{"formula": "Au (001) bonded to GeO2 (110) (rutile type)", "xc": "ML-r²SCAN+rVV10", "remark": "this method failed a lab check", "work of separation [J/m²]": 0.89}
{"formula": "Sn (100) bonded to rutile-type OsO2 (110)", "xc": "ML-r²SCAN+rVV10", "remark": "this method failed a lab check", "work of separation [J/m²]": 1.83}
{"formula": "Fe (110) bonded to rutile-type ZnF2 (100)", "xc": "ML-r²SCAN+rVV10", "remark": "this method failed a lab check", "work of separation [J/m²]": 1.27}
{"formula": "Rh (111) bonded to Hf-ended aluminium diboride-type HfB2 (0001)", "xc": "ML-r²SCAN+rVV10", "remark": "this method failed a lab check", "work of separation [J/m²]": 6.14}